At the ML-r²SCAN+rVV10 with HSE06 band edges level, Cu3VSe4(110) (P-43m)/InGaZnO4(11-20) (R3m) shows a conduction offset (film less substrate) of 0.66 eV.
According to ML-r²SCAN+rVV10, rhombohedral RbScSe2 in R-3m (300 K) has a lattice thermal diffusivity of 2.44 mm²/s.
According to ML-r²SCAN, monoclinic Mg2In3Pd4 in C2/m has a resistivity times mean free path along worst axis of 17.7 ×10⁻¹⁶ Ω m².
According to ML-r²SCAN+rVV10, Tm4Ac2Te3O2 in I4/mmm has a states at the Fermi level of 0.478 per eV per atom.
At the ML-r²SCAN level, orthorhombic LaNi10Pt2 in Fmmm shows a reflectance (650 nm) of 63.4 %.
At the ML-r²SCAN level, Ba2SrSiSn2Au6 in Cmcm shows an interband ε2 (1.5 eV) of 17.2.
According to ML-r²SCAN, InZn8Sb2 in Immm has an absorption of a small sphere in water (700 to 1350 nm) of 1.99 μm²/μm³.
At the ML-r²SCAN level, monoclinic ordered CdBr0.5Cl1.5 in Pm shows a r2SCAN gap without the coupling of 3.73 eV.